Surrogate-model predictions

SiC in P6₃mc, diffusion of Si-site H via Si vacancies, 4H, 1+ charge state | estimated r2SCAN | migration barrier: 4.06 eV
GaSb, diffusion of Ga-site W via Ga vacancies, 2- charge state | estimated r2SCAN | migration barrier: 1.96 eV
LiTaO3 in R3c, Co migration by the interstitial mechanism, rhombohedral, charge +2 | ML-estimated r2SCAN | migration barrier: 1.69 eV
Ga₂O₃ in C2/m, migration of the H interstitial, β-phase, 1- charge state | ML-HSE06 | migration barrier: 0.99 eV